Surrogate-model predictions

compound	symmetry	system	theory	migration barrier [eV]
ZnSe	F-43m	Ge migration by the vacancy mechanism, zinc-blende, on Zn's site, paired with a vacancy of Zn, charge 0	ML-estimated HSE06	1.82
SiC	P63mc	vacancy-mediated Mg diffusion on the C sublattice, 4H, q = -4	surrogate r²SCAN	4.13
ZnO	P63mc	migration of the Co interstitial, wurtzite, q = +1	ML-predicted HSE06	0.76
GaP	F-43m	Nb migration by the vacancy mechanism, zinc-blende, on Ga's site, paired with a vacancy of Ga, charge -1	estimated HSE06	2.23
ZrO2	P21/c	migration of the Sb interstitial, monoclinic, q = +3	ML-r²SCAN	2.49
HfO2	Pca21	migration of the Co interstitial, polar orthorhombic, q = +2	ML-r²SCAN	2.71
HfSiO4	I41/amd	migration of the Sb interstitial, zircon-type, q = +5	ML-r²SCAN	1.89
Si	Fd-3m	Mg migration by the vacancy mechanism, diamond-cubic, on Si's site, paired with a vacancy of Si, charge +2	estimated r²SCAN	1.56
ZnS	F-43m	migration of the Ge interstitial, zinc-blende, q = 0	estimated r²SCAN	0.75
Y2O3	Ia-3	Ge migration by the interstitial mechanism, bixbyite, charge +2	surrogate HSE06	1.5
TiC	Fm-3m	vacancy-mediated F diffusion on the C sublattice, rock-salt	ML-predicted r²SCAN	3.34
ordered Si0.5Ge0.5	F-43m	migration of the Co interstitial, ordered zinc-blende, q = 0	ML-predicted HSE06	0.38
SrTiO3	I4/mcm	vacancy-mediated As diffusion on the O sublattice, tetragonal, q = +1	ML-estimated r²SCAN	1.36
GeO2	P42/mnm	Fe migration by the interstitial mechanism, rutile, charge 0	surrogate r²SCAN	0.35
Ge	Fd-3m	Fe migration by the interstitial mechanism, diamond-cubic, charge +2	ML-estimated r²SCAN	0.49
C	Fd-3m	B migration by the interstitial mechanism, diamond-cubic, charge 0	surrogate r²SCAN	1.51